crystal  theory  unrelaxed W_sep [J/m²]
monolayer GeS on Ti(0001)  ML-r2SCAN+rVV10  5.53
ML MoS2 supported on Cr(100)  ML-r2SCAN+rVV10  3.39
ML SnSe supported on VN(100)  ML-r2SCAN+rVV10  0.69
monolayer BiOI on NiSi2(111)  ML-r2SCAN+rVV10  0.28
ML SnS2 supported on NbSe2  ML-r2SCAN+rVV10  0.24
ML TiS3 supported on In(101)  ML-r2SCAN+rVV10  0.51
monolayer HfS2 on MoSi2(110)  ML-r2SCAN+rVV10  0.76
ML WSi2N4 supported on Ag(111)  ML-r2SCAN+rVV10  0.45
ML PdSe2 supported on MoSi2(110)  ML-r2SCAN+rVV10  2.11
monolayer MoSSe (S side down) on Nb2CS2  ML-r2SCAN+rVV10  0.35
ML MoTe2 supported on CoSi2(111)  ML-r2SCAN+rVV10  0.42
ML MoSi2N4 supported on NbN(100)  ML-r2SCAN+rVV10  0.66
ML α-In2Se3 (tetrahedral In down) supported on TiC(100)  ML-r2SCAN+rVV10  0.34
ML PtSe2 supported on PtTe  ML-r2SCAN+rVV10  0.35
ML MoSSe (Se side down) supported on Sb(01-12)  ML-r2SCAN+rVV10  0.36
monolayer MoSe2 on 1T-TaSe2  ML-r2SCAN+rVV10  0.30
ML arsenene supported on Tl(0001)  ML-r2SCAN+rVV10  0.48
ML α-In2Se3 (tetrahedral In down) supported on VTe2  ML-r2SCAN+rVV10  0.24
monolayer WSe2 on HfSiS  ML-r2SCAN+rVV10  0.30
ML ZrS3 supported on NbS2  ML-r2SCAN+rVV10  0.28
monolayer WSi2N4 on PtTe2  ML-r2SCAN+rVV10  0.28
ML BiOCl supported on CoSi2(110)  ML-r2SCAN+rVV10  0.27
ML α-In2Se3 (octahedral In down) supported on Bi(01-12)  ML-r2SCAN+rVV10  0.38
monolayer PdS2 on VSe2  ML-r2SCAN+rVV10  0.30